Machine-learning estimates, not calculations

crystal, method, work of separation [J/m²]
GdTaO₄ (001) deposited on B (112̄0), ML-r²SCAN+rVV10, 1.69
ScPt₃ (100) deposited on MgPd (110), ML-r²SCAN+rVV10, 3.25